Estimates from a network trained on simulations (not simulated directly):

When CsNa₂PuBr₆ (cesium sodium plutonium bromide) in R3 is calculated with ML-r2SCAN+rVV10, the density is 4.22 g/cm³.
When BaPdPu₂S₄ (barium palladium plutonium sulfide) in Cmcm is calculated with ML-r2SCAN, the density is 7.16 g/cm³.
We ran ML-r2SCAN on intermetallic Zn₂NiIrGa₄ in Amm2 and found that its density is 9.3 g/cm³.
When intermetallic Zr₅Fe₂Cu in I4/mcm is calculated with ML-r2SCAN, the density is 6.97 g/cm³.
When As1 Ge2 Lu2 Na1 O12 Sr2 in I4₁/acd is calculated with ML-HSE06, the density is 5.86 g/cm³.
When Hg7 Mg8 S8 Se8 Tc1 in R3m is calculated with ML-r2SCAN, the density is 5.21 g/cm³.
When intermetallic V₆ReGa in F4₁32 is calculated with ML-r2SCAN, the density is 8.62 g/cm³.
When Ge1 Se8 Si3 in P2/m is calculated with ML-optB86b-vdW, the density is 4.21 g/cm³.